| Compound | Space group | Theory | Predicted band-gap energy [eV] |
|---|---|---|---|
| CsSrBiBr6 | P312 | ML-HSE | 4.49 |
| Mn2CoNiSnO8 | P-1 | ML-HSE | 2.21 |